## amorphous SiO2/HfO2 with a dipole layer of Nd oxide
ML-r2SCAN results
remark: a learned potential made the glass; this method failed a lab check; the HfO2 is largely crystalline
threshold voltage shift: -0.574 V

## La3Hf8Ta6Al3Ga2 [Cm, no. 8]
ML-r2SCAN results
Drude plasma energy ħΩ_p: 2.33 eV